# Output of a DFT surrogate for known or invented materials

ML-r2SCAN run on Na-doped Ag at 600 K finished: free energy of solute segregation to grain boundaries = -0.3 eV
ML-r2SCAN run on Cl in Pd at 600 K finished: free energy of solute segregation to grain boundaries = -0.9 eV
ML-r2SCAN run on H-doped Cu at 700 K finished: free energy of solute segregation to grain boundaries = -0.2 eV
ML-r2SCAN run on Tl in Cu at 850 K finished: free energy of solute segregation to grain boundaries = -0.7 eV
ML-r2SCAN run on Sr-doped Ni at 750 K finished: free energy of solute segregation to grain boundaries = -2.2 eV
ML-r2SCAN run on Mn-doped Ir at 500 K finished: free energy of solute segregation to grain boundaries = -0.2 eV
ML-r2SCAN run on B in Co at 600 K finished: free energy of solute segregation to grain boundaries = -1.5 eV
ML-r2SCAN run on Nb-doped Co at 500 K finished: free energy of solute segregation to grain boundaries = -0.6 eV
ML-r2SCAN run on K in Ni at 850 K finished: free energy of solute segregation to grain boundaries = -2.0 eV
ML-r2SCAN run on Sb-doped Ta at 550 K finished: free energy of solute segregation to grain boundaries = -0.7 eV
ML-r2SCAN run on Au in Ru at 600 K finished: free energy of solute segregation to grain boundaries = -0.7 eV
ML-r2SCAN run on Ni-doped Ta at 550 K finished: free energy of solute segregation to grain boundaries = -1.3 eV
ML-r2SCAN run on F-doped Ni at 900 K finished: free energy of solute segregation to grain boundaries = -1.4 eV
ML-r2SCAN run on Zr-doped Co at 750 K finished: free energy of solute segregation to grain boundaries = -1.0 eV
ML-r2SCAN run on Al-doped Pt at 600 K finished: free energy of solute segregation to grain boundaries = 0.0 eV
ML-r2SCAN run on H in Mo at 500 K finished: free energy of solute segregation to grain boundaries = -0.9 eV